## cubic LaPt2(100)/trigonal InSiTe3(0001)
ML-r2SCAN+rVV10 with HSE06 band edges results
remark: this method failed a lab check
φ_Bn: 0.1 eV

## cubic CoGa(110)/monoclinic ZrSe3(001)
ML-r2SCAN+rVV10 with HSE06 band edges results
remark: this method failed a lab check
φ_Bn: 0.1 eV

## tetragonal ZrS(001)/cubic Cu3TaSe4(110), lattice match 2
ML-r2SCAN+rVV10 with HSE06 band edges results
remark: this method failed a lab check
φ_Bn: 0.9 eV

## marcasite-type NiSb2(010)/hexagonal MoS2(0001)
ML-r2SCAN+rVV10 with HSE06 band edges results
remark: this method failed a lab check
φ_Bn: 0.6 eV